Approximate values from a learned model for materials that may not exist (not first-principles results)

When Sr3Ta6Sn4O26 (P-62m) is calculated with ML-r²SCAN, the largest shear piezoelectric modulus d is 17.7 pC/N. We ran ML-r²SCAN+rVV10 on PuSn<sub>12</sub>Te<sub>7</sub>P<sub>3</sub>S<sub>3</sub> (P2/m, no. 10) and found that its interband part of Im ε(ω) at a photon energy of 1.5 eV is 32.7. We ran ML-r²SCAN on Li<sub>2</sub>Zn<sub>2</sub>O<sub>3</sub> (Cmce, no. 64) and found that its stiffness coefficient c<sub>66</sub> is 47.6 GPa. When MgTiF<sub>5</sub> (C2/c, no. 15) is calculated with ML-r²SCAN+U, the volumetric mass density is 3.12 g/cc. We ran ML-r²SCAN on Mg2Sc8CoCuSiNi11 (P4mm) and found that its min(E<sub>non</sub>-FM) − E<sub>FM</sub> is -3 meV per magnetic atom. When Mg<sub>3</sub>Ti<sub>3</sub>Co<sub>9</sub>Ge<sub>10</sub>C<sub>2</sub> (P-3m1, no. 164) is calculated with ML-r²SCAN, the mean atomic volume is 13.1 A^3/atom. When Tl<sub>2</sub>Al<sub>4</sub>Bi (P2/m, no. 10) is calculated with ML-r²SCAN, the localized surface plasmon resonance quality factor −ε<sub>1</sub>/ε<sub>2</sub> at 633 nm is 1.19. When the (100) Zn<sub>2</sub>Sn<sub>3</sub>O<sub>8</sub> surface (P4<sub>3</sub>32, no. 212) is calculated with ML-r²SCAN, the energy of filled surface states above the top of the valence band is 0.386 eV.